ML estimates for known or invented materials:

| Compound | Space group | Case | Method | Remark | Result |
|---|---|---|---|---|---|
| La9ThAl2N5 | Cmmm | - | ML-r²SCAN | - | bulk modulus 75 GPa |
| NbAs(103) [I41md] on a Sr3SiO(100) [Pnma] substrate | - | - | ML-r2SCAN+rVV10 with HSE06 band edges | this method failed a lab check | electron barrier 0.75 eV |
| amorphous Sn74Zn20Ga6 oxide | - | - | ML-r2SCAN+rVV10 | a learned potential made the glass | Young's modulus 124 GPa |
| amorphous Ta45Pd32Hf23 oxide | - | - | ML-r2SCAN+rVV10 | a learned potential made the glass | density 7.67 g/cm³ |
| tetragonal NAu5BeSb3 | P4/m | - | ML-r2SCAN+rVV10 | - | estimated band gap 0.00 eV |
| Fe3S4 (2L) | - | - | ML-r2SCAN+rVV10 | this method failed a lab check | work of separation 0.381 J/m² |
| hexagonal MgNiIn | P-62m | (11-21)-oriented surface | ML-RPBE | - | adsorption energy of N by RPBE -0.04 eV |
| orthorhombic CaMgSnO4 | Imma | Mg antisite on the Sn site | ML-r2SCAN+rVV10 with HSE06 band edges | further charges may be stable | transition level above valence band (+1/0) 0.98 eV |
| a-Ga25Ge19Si11Te34S11 | - | - | ML-HSE | a learned potential made the glass | estimated gap without tail states 1.74 eV |
| orthorhombic Pr2Ho2ScSnPt4 | Imm2 | (310)-oriented surface | ML-r²SCAN | - | work function 3.35 eV |
| tetragonal KBa4Rh2B8O18Cl3 | P42nm | - | ML-r²SCAN | - | static dielectric constant 7.8 |
| H-terminated diamond(100) contacted by ZrAl3 | - | - | ML-r²SCAN | - | interface energy 1.85 J/m² |
| rhombohedral Ba2CuGa | R3m | - | ML-r²SCAN | - | shear modulus 5.1 GPa |
| tetragonal CdZnS2 | P-4m2 | Cr-for-Zn substitution | ML-r2SCAN with HSE06 band edges | further charges may be stable | transition level above valence band (0/-1) 2.51 eV |
| monoclinic Zn2SnS4 | C2/m | (100)-oriented surface | ML-r2SCAN+rVV10 | - | surface energy 0.35 J/m2 |
| rhombohedral HgHfO3 | R-3c | - | ML-r2SCAN+U | - | hole mass 1.91 m_e |